1. In (101)/Ti-terminated tetragonal perovskite-type PbTiO$_{3}$ (100) stack: ML-r²SCAN+rVV10 with HSE06 band edges Schottky barrier to the conduction band 0.61 eV
2. amorphous Si86Mg14 oxynitride with 29% N: an ML model of a learned potential mass density ρ$_{m}$ 2.58 g cm⁻³
3. Ba$_{3}$Zn$_{5}$ in P6$_{3}$/mmc, no. 194: ML-r2SCAN predicted E$_{g}$ 0.00 eV
4. amorphous Si70S17Al13 oxide: ML-r²SCAN+rVV10 (remark: a learned potential made the glass) Young's modulus 63 GPa
5. V (110)/SiO$_{2}$ (100) (rutile type) stack: ML-r²SCAN+rVV10 with HSE06 band edges Schottky barrier to the conduction band 3.04 eV
6. Li$_{3}$Ac$_{3}$C$_{18}$N$_{28}$ in P$\bar{1}$, no. 2: ML-r2SCAN static ε$_{r}$ 6.32
7. amorphous hafnium tantalum titanium oxide (Hf$_{0.4}$Ta$_{0.31}$Ti$_{0.29}$O$_{2.155}$): ML-r²SCAN+rVV10 (remark: a learned potential made the glass) Young's modulus 120 GPa
8. Na$_{4}$CdZnSn$_{2}$S$_{8}$ in P$\bar{4}$2m, no. 111, Na vacancy diffusion, ion charge: 1, path: the easiest: ML-HSE06 on a learned potential's paths E$_{m}$ 0.48 eV
9. amorphous Hf47Si40Ti13 oxide: ML-r²SCAN+rVV10 (remark: a learned potential made the glass) material density 5.69 g cm⁻³
10. amorphous Ge$_{22.1}$B$_{20.4}$O$_{23}$N$_{34.5}$: ML-r²SCAN+rVV10 (remark: a learned potential made the glass) formation energy per atom -1.10 eV/atom
11. In$_{3}$BN$_{4}$ in Cm, no. 8, N$_\text{B}$ defect: ML-DD-RSH-CAM (remark: further charges may be stable) donor level (+1/0) above E$_{v}$ 1.07 eV
12. Cd(O$_{2}$)$_{2}$ in C2/c, no. 15: ML-r2SCAN E$_{form}$ -0.33 eV/atom
13. LuAg3Cl6 in R-3: ML-HSE06 with spin-orbit coupling predicted E$_{g}$ 4.14 eV
14. FrNbN$_{2}$ in I$\bar{4}$2d, no. 122, (1 0 0) slab: ML-r²SCAN+rVV10 E$_{vac}$ − E$_{VBM}$ 2.84 eV
15. KGe$_{2}$(AsO$_{4}$)$_{3}$ in R$\bar{3}$, no. 148, v$_\text{O}$ defect: ML-DD-RSH-CAM (remark: further charges may be stable) donor level (+1/0) above E$_{v}$ 3.96 eV
16. Fr2NaY4Mo3F24 in Fm-3m: ML-r2SCAN electron band mass 1.59 m_e